Estimates for ideal, clean interfaces

Compound, Functional, Remark, Work of separation [J/m²]
Tl(0001)/W2B(101) (CuAl2 structure), surrogate r2SCAN+rVV10, "this method has passed no lab check, and failed one on pairs that react", 2
LaOF(001) on top of SrTiO3(110), surrogate r2SCAN+rVV10, -, 1.8
Sr(001)/RhSi(001) (FeSi structure), surrogate r2SCAN+rVV10, "this method has passed no lab check, and failed one on pairs that react", 2.1
P-4m2 CdZnTe2(100) [zincblende (110)] on P4/nmm LaCuOSe(100), surrogate r2SCAN+rVV10, -, 0.5
PtSi(011) on top of IrGe(101), surrogate r2SCAN+rVV10, -, 2.8
PtGe2(101) on top of Y4C5(010), surrogate r2SCAN+rVV10, -, 2.5
TiN(100) on top of NbPd3(001), surrogate r2SCAN+rVV10, -, 2.7
Fe(110) on W2C(101) (ζ-Fe2N structure), surrogate r2SCAN+rVV10, "this method has passed no lab check, and failed one on pairs that react", 4.7
P63/mmc Pt2B(0001) on Pnma YCuS2(001), surrogate r2SCAN+rVV10, this method failed a lab check: work of separation, 1.1
PtCoO2(01-12) on top of Ag2SeO4(011), surrogate r2SCAN+rVV10, this method failed a lab check: work of separation, 1.2
Pd(111) on top of MnSb(10-10), surrogate r2SCAN+rVV10, -, 2.8
Cmcm TiSi2(010) on Pm-3m CsPbF3(100), surrogate r2SCAN+rVV10, this method failed a lab check: work of separation, 1.5
Mo2N(001) on top of CrSb(10-10), surrogate r2SCAN+rVV10, -, 2.3
I41/amd Sn(110) on Cmcm TaB(010), surrogate r2SCAN+rVV10, -, 3.4
Nb5Si3(101) on top of BaAg5(11-21), surrogate r2SCAN+rVV10, -, 2.5
Al(111) on top of MgPd(100), surrogate r2SCAN+rVV10, -, 3.4
LaPt2(111) on top of Ti3Al(0001), surrogate r2SCAN+rVV10, -, 3.4
Im-3m V(100) on R3m Sb2TeSe2(0001), surrogate r2SCAN+rVV10, this method failed a lab check: work of separation, 2.4
Ni(110) on top of ThSe2(101), surrogate r2SCAN+rVV10, this method failed a lab check: work of separation, 2.3
I4/m Hf5Te4(110) on Fm-3m GeTe(100), surrogate r2SCAN+rVV10, this method failed a lab check: work of separation, 0.8
TiAl(101)/TaN(10−11) (ε-TaN structure), surrogate r2SCAN+rVV10, "this method has passed no lab check, and failed one on pairs that react", 3.5
AlB2(0001) on top of Ta2N(0001), surrogate r2SCAN+rVV10, -, 7
YbPd(110) on top of trigonal SiO2(10-11), surrogate r2SCAN+rVV10, this method failed a lab check: work of separation, 2.8
InP(110) on top of ZnRh2O4(110), surrogate r2SCAN+rVV10, -, 2.5